Estimates for ideal, clean interfaces

With ML-predicted r2SCAN+rVV10, we obtain for PtSi(101) covered by Mo2GaC(0001) a work of separation of 4.3 J/m^2.
With ML-predicted r2SCAN+rVV10, we obtain for F-43m CdS(100) on I41/a BaMoO4(001) a work of separation of 0.7 J/m^2.
Calculations on Mg2GeO4(110) covered by WN(10-10) with ML-predicted r2SCAN+rVV10 (remark: this method failed a lab check: work of separation) yield a work of separation of 1.2 J/m^2.
With ML-predicted r2SCAN+rVV10, we obtain for Pm-3m ScAl3(111) on P4/mmm NbRu(101) a work of separation of 3.6 J/m^2.
With ML-predicted r2SCAN+rVV10, we obtain for Fm-3m YH2(111) on Fm-3m LaTe(100) a work of separation of 0.9 J/m^2.
Calculations on R-3c Ni3C(01-12) on P63mc MgTe(10-10) with ML-predicted r2SCAN+rVV10 (remark: this method failed a lab check: work of separation) yield a work of separation of 1.8 J/m^2.
With ML-predicted r2SCAN+rVV10, we obtain for I-4 Ti3Ge(110) on Pm-3m YbHg(110) a work of separation of 2.2 J/m^2.
Calculations on TiRe(110) covered by NbTe4(110) with ML-predicted r2SCAN+rVV10 yield a work of separation of 2.6 J/m^2.
With ML-predicted r2SCAN+rVV10, we obtain for Ag2BaGeS4(110) covered by CaZn2P2(0001) a work of separation of 0.8 J/m^2.
Calculations on rhombohedral InSe(0001) covered by NbGe2(10-11) with ML-predicted r2SCAN+rVV10 (remark: this method failed a lab check: work of separation) yield a work of separation of 0.4 J/m^2.
Calculations on P63/mmc Ti3AlC2(0001) on P6/mmm YSi2(11-20) with ML-predicted r2SCAN+rVV10 yield a work of separation of 3.1 J/m^2.
Calculations on C2/m TaAs2(20-1) on R-3m NaHF2(01-12) with ML-predicted r2SCAN+rVV10 (remark: this method failed a lab check: work of separation) yield a work of separation of 0.4 J/m^2.
Calculations on ZnWO4(010) covered by V3S(100) with ML-predicted r2SCAN+rVV10 (remark: this method failed a lab check: work of separation) yield a work of separation of 2 J/m^2.
With ML-predicted r2SCAN+rVV10, we obtain for MoP(10-11) covered by ScSb(100) a work of separation of 2.5 J/m^2.
Calculations on Fm-3m Rh(110) on I4/mmm Ba2ZnN2(101) with ML-predicted r2SCAN+rVV10 (remark: this method failed a lab check: work of separation) yield a work of separation of 2 J/m^2.
With ML-predicted r2SCAN+rVV10, we obtain for NdOBr(001) covered by CuAu(001) (remark: this method failed a lab check: work of separation) a work of separation of 0.6 J/m^2.
With ML-predicted r2SCAN+rVV10, we obtain for Dy2O3(110) covered by YPt2(110) (remark: this method failed a lab check: work of separation) a work of separation of 1.9 J/m^2.
With ML-predicted r2SCAN+rVV10, we obtain for Sr2SnS4(100) covered by hexagonal CdS(11-20) a work of separation of 0.5 J/m^2.
Calculations on P63/mmc Lu(0001) on Fm-3m NaCl(100) with ML-predicted r2SCAN+rVV10 (remark: this method failed a lab check: work of separation) yield a work of separation of 0.5 J/m^2.
Calculations on tetragonal YSi2(103) covered by Ta2C(0001) with ML-predicted r2SCAN+rVV10 yield a work of separation of 3.8 J/m^2.